Read every value below as a machine-learned estimate of what the stated method would give, not as a calculation or measurement. Some random noise has been added.

[surrogate hybrid DFT (HSE06)] The overall binding energy for a complex of one vacancy and one C and one Zn on adjoining lattice sites in diamond-cubic Ge (Fd-3m) (remark: all defects neutral) is about 1.0 eV.
Our surrogate DFT (r2SCAN) estimate of the relaxed work of adhesion for the copper(001)/molybdenum monoboride (112) boundary decorated with S at a coverage of 0.38 ML (remark: not checked against measurements) is about 0.56 J/m2.
The short answer is that the surrogate hybrid DFT (HSE06) binding energy of the complex (> 0 is attractive) for neutral pair from neutral constituents for S on O's site next to Zr on Ga's site in InGaZnO4 (P2/m, an ordered alloy) is -0.3 eV.
For substitutional Te on the Si site at the silicon(001) face beneath a layer of zirconium monogermanide (remark: an idealized interface), the segregation energy (final minus initial energy as the dopant leaves the semiconductor interior for the best interface site) expected from surrogate DFT (r2SCAN) is -2.4 eV.
Turning to an interstitial copper atom neighboring an interstitial vanadium atom in GaSb (gallium(III) antimonide), the surrogate hybrid DFT (HSE06) pair binding energy (neutral defects, > 0 is attractive) amounts to 1.1 eV.
As for an interstitial C atom paired with Ce-site Fe in ceria (cerium(IV) oxide) (Fm-3m), the binding energy (positive if they attract) (between neutral defects) with surrogate hybrid DFT (HSE06) comes out at 4.23 eV.
Entry for the bismuth(0001)/V-terminated vanadium aluminum carbide (0001) interface with Cr at an areal density of 12.2 nm^-2 (remark: not checked against measurements): surrogate DFT (r2SCAN) work of separation (relaxed separated slabs minus the joined interface, per unit area, with the impurity on its preferred side) = about 2.42 J/m2.
For the Te-on-Si substitution in the interfacial region of lanthanum hexaboride/silicon(111) (remark: an idealized interface), we find the surrogate DFT (r2SCAN) segregation energy (dopant energy at the best interface site minus that inside the semiconductor) to be about -1.7 eV.
For the dopant segregation energy for an interface between dititanium nitride and germanium(111) containing the Au interstitial (remark: an idealized interface), the surrogate DFT (r2SCAN) value is about -1.41 eV.
We consider the Zr_i defect at the plane of contact between a-SiO<sub>2</sub> and germanium(001) (remark: an idealized interface; a learned potential made the glass), for which the surrogate DFT (r2SCAN) best-site segregation energy is about -5.67 eV.
For a complex of Cu in an interstitial position and C incorporated on the Ti sublattice in anatase (TiO2), the surrogate hybrid DFT (HSE06) pair binding energy (neutral pair from neutral constituents, positive if bound) is 1.3 eV.
Property: E_bind (neutral defects, energy released on pairing); system: a complex of substitutional Cd on the Sn site and a Li interstitial defect in rutile tin dioxide (P4_2/mnm); surrogate hybrid DFT (HSE06) value: 3.03 eV.
For a system consisting of the Sn_Zn–Li_i pair in ZnTe (F-43m, no. 216), the surrogate hybrid DFT (HSE06) pair binding energy for neutral pair from neutral constituents (energy cost of separating the pair) is about 0.4 eV.
Question: For one C atom in an interstitial position at an interface site in the gallium/silicon(110) stack (remark: an idealized interface), what is the dopant segregation energy in surrogate DFT (r2SCAN)? Answer: -2.2 eV.
In surrogate hybrid DFT (HSE06), the E_bind for neutral pair from neutral constituents (> 0 is attractive) associated with a nearest-neighbor Te_{O}–Sc_{Ti} pair in anatase titanium(IV) oxide (I4_1/amd) is 0.9 eV.
